Estimates, from a fitted model

# ML-estimated electron affinity [electron volts]; ML-estimated formation energy [eV per atom]
Cd₂O (Pn3̄m) is 4.18 -0.70
AgSnBi3S7 is 4.52 -0.37
CsCu is 1.72 0.10
ZrI4 is 3.94 -1.01
Ge₃Se₄ is 4.07 -0.30
BaCu₀.₆Ag₁.₄GeS₄ is 3.61 -0.93